Approximate values from a learned model for known or invented materials (not simulated directly):

With an ML model of the study of a defect (r2SCAN+rVV10, against HSE06's band edges), we obtain for the point defect Cu_i in AcK2SiSe4 in I222, #23 (remark: further charges may be stable) a defect formation energy (DFE) with EF at the center of the band gap, under defect-favoring growth conditions of 1.16 eV. Calculations on the MgS1−xTex (x = 0.6875)/In0.75Al0.25As0.75Sb0.25 heterojunction on InAs0.625P0.375(110) with ML-HSE06 + SOC (remark: this method failed a lab check) yield an Ev(first layer) - Ev(second layer) of -1.05 eV. Calculations on monolayer WSi2N4 on Pb(110) with ML-r2SCAN+rVV10 with HSE06 band edges (remark: this method failed a lab check) yield an n-type SBH of 0.63 eV. With ML-r²SCAN, we obtain for RbNa2PO4 in I-42m, #121 a mh of 6.6 m0. Calculations on a-Te-Ta-Ga-Sb (29 at.% Ta, 24 at.% Ga and 14 at.% Sb, balance Te) with ML-r2SCAN with HSE06's shift (remark: a learned potential made the glass; this method failed a lab check) yield a predicted Tauc optical gap of 1.41 eV. With ML-r²SCAN, we obtain for the (0001) Ti3C2Sb surface in P6_3/m, #176 a specific surface energy of 0.91 J/m2. With ML-HSE, we obtain for a-Te-Ge-Se-As (19 at.% Ge, 17 at.% Se and 15 at.% As, balance Te) (remark: a learned potential made the glass) a predicted band gap excluding tail states of 1.49 eV. Calculations on the point defect Si_Al in aluminium thiophosphate in P-42c, #112 with ML-HSE (remark: further charges may be stable) yield a charge-state transition level (+1/0) referenced to the VBM of 2.40 eV. Calculations on a film of La2Sn5 on AlN(000-1) with ML-r2SCAN with HSE06 band edges (remark: this method failed a lab check) yield an n-type SBH of 2.97 eV. Calculations on Ni4MnRe2As4TeO26 in P-1, #2 with ML-r2SCAN+U yield a mh of 11.4 m0. With ML-r2SCAN+rVV10 and PBEsol+U, we obtain for rubidium chromium selenide (Rb2CrSe3) in C2/m, #12 a static relative permittivity of 8.8. With ML-r2SCAN with HSE06's shift, we obtain for amorphous strontium boron oxide (Sr0.75B0.25O1.125) (remark: a learned potential made the glass; this method failed a lab check) a predicted Tauc optical gap of 4.51 eV. Calculations on Ra2Sr6Be24Te9Se20S3 in P-1, #2 (carriers: holes) with ML-HSE06 with spin-orbit coupling where it matters, averaged at 300 K, over all directions yield an average effective mass of holes with the HSE06 hybrid functional of 0.67 m0. Calculations on a-Sc29.4Mg8Zr7.1O33.2N22.2 with ML-r2SCAN+rVV10 (remark: a learned potential made the glass) yield a formation energy of -2.78 eV/atom. With ML-r²SCAN, we obtain for crystalline Mo3YC4 on amorphous HfO2 with 2 O/nm² between them (remark: a learned potential made the glass) a work of adhesion Wad for rigid separation of 3.19 J/m2. With ML-r²SCAN, we obtain for zirconium antimonide (Zr4Sb5) in C2/m, #12 a B0 of 81 GPa.